Calculated results with some random noise added

HfZrO4 [Pc], Al on Hf's site, an ordered alloy | approximate HSE06 (remark: the host may rearrange around Al_Hf(+1)) | +1/0 charge-state transition energy above the VBM: 0.53 eV
monoclinic HfO2 [P21/c], O interstitial in the first coordination shell of substitutional Sn on the Hf site | approximate HSE06 (remark: the host may rearrange around Sn_Hf–O_i(-4)) | energy of the -2/-4 transition above the valence band top: 5.05 eV
monoclinic ZrO2, Y on Zr's site next to Y on Zr's site | approximate HSE06 | (0/-2) level measured from the valence band maximum: 1.02 eV
β-Ga2O3, Be substituting for Ga next to a Si atom occupying a Ga site | approximate HSE06 | +1/0 thermodynamic level (from VBM): 0.57 eV
α-Al2O3, nearest-neighbor pair of substitutional lanthanum on the aluminum sublattice and gallium in place of one aluminum atom | approximate HSE06 | transition level above valence band (+1/0): 0.69 eV
hexagonal La2O3, Sr on La's site next to Zr on La's site | approximate HSE06 (remark: the host may rearrange around Sr_La–Zr_La(-1)) | thermodynamic charge transition level (-1/-2) from the valence band: 5.12 eV
C [Fd-3m], 1NN complex of the C vacancy with Be occupying one C site | approximate HSE06 | location of ε(+1/0) above the valence band edge: -0.31 eV
bixbyite In2O3, Si substituting for In directly beside an interstitial F atom | approximate HSE06 (remark: the host may rearrange around Si_In–F_i(+1); Si_In–F_i(0) is lower with its parts further apart; Si_In–F_i can rearrange into a lower defect) | ε(+1/0) above the valence band maximum: 1.56 eV
diamond cubic Si [Fd-3m], single Ge atom replacing Si paired with N at an interstitial site at nearest-neighbour distance | approximate HSE06 | transition level above valence band (+1/0): 0.58 eV
low quartz (SiO2), F replacing an O atom paired with a Si vacancy | approximate HSE06 | 0/-1 level, VBM-referenced: 3.12 eV
wurtzite AlN, Hf_Al-O_N pair | approximate HSE06 | 0/-1 ionization level above the VBM: 4.73 eV
4H-silicon carbide, complex formed by a vanadium-on-silicon substitution and a missing silicon atom | approximate HSE06 (remark: vanadium_Si–v_Si(+1) can rearrange into a lower defect; vanadium_Si–v_Si(0) can rearrange into a lower defect; vanadium_Si–v_Si can rearrange into a lower defect) | (0/+1) defect level above the top of the valence band: 0.23 eV